Machine-learning estimates, not calculations

Compound; Theory; Remark; Work of separation [J/m²]
I-42m Cu2HgSiTe4(110) on Pnma LaYO3(001); surrogate r2SCAN+rVV10; -; 0.9
cubic DyH₂ (111) grown on TiO₂ (100) [P4₂/mnm]; surrogate r2SCAN+rVV10; this method failed a lab check: work of separation; 1.8
tetragonal Hf₃Te₂ (001) grown on kesterite Cu₂ZnSnS₄ (100); surrogate r2SCAN+rVV10; this method failed a lab check: work of separation; 0.6
trigonal CaCd₂P₂ (0001) grown on cubic Cs₂PtCl₆ (111); surrogate r2SCAN+rVV10; -; 0.6
P-6m2 NbN(10-10) on P4/mmm TiAlN2(001) [rock salt (100)]; surrogate r2SCAN+rVV10; -; 4.2
orthorhombic Ta₃N₅ (001) grown on orthorhombic OsP₂ (010); surrogate r2SCAN+rVV10; -; 1.9
C40 TaGe₂ (0001) grown on orthorhombic Pd₂B (101); surrogate r2SCAN+rVV10; -; 2.8
orthorhombic Nb₅B₆ (010) grown on tetragonal MgF₂ (110); surrogate r2SCAN+rVV10; this method failed a lab check: work of separation; 1
F-43m GaAs(110) on Ibam Na3AgO2(110); surrogate r2SCAN+rVV10; -; 0.9
cubic Ta₃Al₂C (100) grown on orthorhombic SrCO₃ (101); surrogate r2SCAN+rVV10; this method failed a lab check: work of separation; 1.2
tetragonal Sr₂Nb₅O₉ (001) grown on orthorhombic V₃B₄ (112); surrogate r2SCAN+rVV10; -; 1.7
tetragonal TaMoN (001) grown on orthorhombic AlGaN₂ (010) [wurtzite (10-10)]; surrogate r2SCAN+rVV10; this method failed a lab check: work of separation; 1.9
R-3c Ga2O3(01-12) on Fm-3m Cs2PtCl6(100); surrogate r2SCAN+rVV10; -; 0.3
tetragonal Sn (110) grown on trigonal CaCd₂P₂ (101̄1); surrogate r2SCAN+rVV10; this method failed a lab check: work of separation; 0.7
Ca (001)/rock salt-type NaCl (001) interface; surrogate r2SCAN+rVV10; this method failed a lab check: a work of adhesion's change between two substrates; 0.2
CsCl-type YbIn (100) grown on orthorhombic InGaN₂ (010) [wurtzite (10-10)]; surrogate r2SCAN+rVV10; this method failed a lab check: work of separation; 2.3
Pm-3m MgAu(110) on P21/m HfSe3(001); surrogate r2SCAN+rVV10; this method failed a lab check: work of separation; 1
L12 CuAu₃ (111) grown on hexagonal PdTe (0001); surrogate r2SCAN+rVV10; -; 1.9
Cu (001)/C (001) (diamond type) interface; surrogate r2SCAN+rVV10; this method failed its lab check; 2.6
CrB-type NiB (010) grown on bcc W (110); surrogate r2SCAN+rVV10; -; 4.5
tetragonal V₅Si₃ (100) grown on cubic SnTe (110); surrogate r2SCAN+rVV10; this method failed a lab check: work of separation; 2.6
C15 NdMg₂ (111) grown on α-Ti₃SiC₂ (0001); surrogate r2SCAN+rVV10; -; 3.4
kagome CoSn (0001) grown on cubic ScAl₃ (111); surrogate r2SCAN+rVV10; -; 3.2
pyrochlore Bi₂Ru₂O₇ (100) grown on rhombohedral RbDyO₂ (101̄4); surrogate r2SCAN+rVV10; this method failed a lab check: work of separation; 1.3
tetragonal Nb₅Te₄ (110) grown on CsCl-type PrHg (110); surrogate r2SCAN+rVV10; -; 1.1
β-WP₂ (010) grown on tetragonal CuAu (110); surrogate r2SCAN+rVV10; -; 2
fcc Ag (111) grown on CsCl-type SmRh (100); surrogate r2SCAN+rVV10; -; 2.7
Os (0001)/rock salt-type ScN (001) interface; surrogate r2SCAN+rVV10; this method failed its lab check; 2.2
cubic LaMg (110) grown on tetragonal ZnSiAs₂ (110); surrogate r2SCAN+rVV10; this method failed a lab check: work of separation; 2.1
Im-3m Ta(110) on Pnma Nb2C(100); surrogate r2SCAN+rVV10; -; 3.8
I4/mcm Fe2B(101) on Im-3m V(110); surrogate r2SCAN+rVV10; -; 5.5
Tl(0001) on HfN(001) (rock salt structure); surrogate r2SCAN+rVV10; this method has passed no lab check, and failed one on pairs that react; 1.4